# Predictions of a model fitted to DFT for known or invented materials (not first-principles results)

ML-HSE06+SOC run on Si0.59375Ge0.40625/Al0.3125Ga0.6875As heterostructure, pseudomorphic on Ge(001) (remark: this method failed a lab check) finished: band offset CBM(Al0.3125Ga0.6875As) − CBM(Si0.59375Ge0.40625) = 0.53 eV
ML-r²SCAN+rVV10 run on Fm-3m ScSb (100)/P4/nmm SnO (001) stack (remark: this method failed a lab check) finished: ideal work of separation = 0.40 J m-2
ML-r²SCAN+rVV10 run on Pm-3m LaSn3(110) on P4/mbm Mo3B2(201), fit 4 (remark: this method failed a lab check) finished: ideal work of separation = 2.38 J m-2
ML-r²SCAN run on WNi4 contact to 4H-SiC (0001) finished: areal energy density of the interface = 1.29 J m-2
ML-r²SCAN+rVV10 run on Cmcm TiSi2 (001)/Pna21 MgSiN2 (010) stack (remark: this method failed a lab check) finished: ideal work of separation = 1.87 J m-2
ML-r²SCAN+rVV10 run on Ba2ScPbAsS3 (P4/mmm) finished: bulk modulus = 56 GPa
ML-r²SCAN run on beryllium silicide (BeSi2) (C2/c, #15) finished: direction-averaged coefficient of linear thermal expansion (CLTE) at 300 K = 5.5 ppm/K
ML-r²SCAN run on Hf6ZnBi2 intermetallic (P-62m, #189) finished: bare plasma frequency ω_pl = 2.54 eV